Estimates, from a fitted model

For each compound: ML-estimated formation enthalpy [eV/atom]; ML-estimated shear modulus μ [GPa]; ML-estimated bulk modulus [gigapascals]; ML-estimated average atomic volume [Å³ per atom]
Nb7In: -0.05 45.7 169 18.36
PTa9S25 (I4/m): -0.9 22.2 46.5 22.5
ZrTaN2: -1.6 173 295 11.10
Cs2SnF6: -3.0 9.5 18.5 19.76
Se3Cl2 (P2_1/c): -0.24 6.0 11.3 28.5
Y4Rh: -0.45 20.4 52 28.3
SbSe: -0.23 18.5 39.8 27.4
Co2MnIn: -0.10 64 145 13.56
LiMoO3: -2.2 66 123 10.42
Y2ZnGa2Se7: -1.4 24.6 51 24.8
YTm: -0.08 27.0 43.3 31.3
LiAgS (Pnma): -0.77 21.5 52 17.51
MgCuGe2: -0.13 36.7 75 17.30
KLi3Y4F16: -4.0 31.7 73 12.62
BaCrO6Zn2: -2.1 30.5 74 13.93
Ir7Ga: -0.12 177 323 14.14
Co3Bi14: 0.06 14.4 42.4 27.9
Mg2B3: -0.19 93 123 10.74
Sc6Pr2Se5O13: -2.9 39.5 98 15.71
Rb2FeSnS4: -1.0 11.5 24.6 28.5
Cs2AgGdI6: -1.5 7.1 15.7 43.4
TbN3: -0.55 46.1 88 13.41
La0.0122Cu0.64F2.36: -1.4 17.0 24.1 12.34
Na3TiMnCl9: -1.9 9.3 19.8 24.6